Estimates, from a fitted model

Columns: ML-estimated band gap [electronvolts]; ML-estimated average atomic volume [Å³]
AlAg6ClO4 = 1.76 15.62
PrAl2.25As0.75S6 = 2.63 22.0
Hf0.97Mn0.03S2 = 2.04 22.2
NaGeAsS4 = 2.46 23.9
Li2NiSn3Se8 = 0.90 23.8
NaInS1.75Se0.25 = 2.83 21.6
Mo0.75W0.25O2 = 0.90 10.94
I4_1/a NaNb2B3O10 = 3.85 11.79
Rb2LuAgBr6 = 4.10 33.4
LiZn0.5Cd0.5P = 1.71 17.32
Cs1.98K0.02CdSn3Se8 = 1.99 33.4
Pb0.04Fe0.96I2 = 4.52 33.0
KBi4O8 = 2.10 16.10
EuHgSn0.95Ge0.05S4 = 2.14 25.3
As0.07P0.93 = 0.45 20.3
EuAgTe2 = 0.89 29.3
B0.1Cd0.93Sb0.07Te0.9 = 1.21 31.6
RbBr0.94F0.06 = 7.05 39.7
P312 SrTePtO6 = 2.57 14.02
Cmcm RbV2CuSe4 = 0.47 22.3
Sn0.5Ti0.5Se2 = 0.45 23.9
Rh2O2(CN2) = 1.86 10.96
CuGa0.2In0.8Te2 = 1.05 29.0
CsTaTiO5 = 3.42 15.25
I0.1PbSe0.9 = 0.32 29.2
C5H9Cl4Na2NSe2 = 3.22 14.86
La(InO2)3 = 3.24 13.62
ZrK2PbS4 = 1.88 26.0
K2Hg0.8Ni0.2Ge2Se6 = 1.89 28.8
I-42d Cu0.45Ag0.5InTe1.85O0.15 = 0.81 29.9
FeHCl2 = 3.45 18.24
P4Rh = 0.43 15.96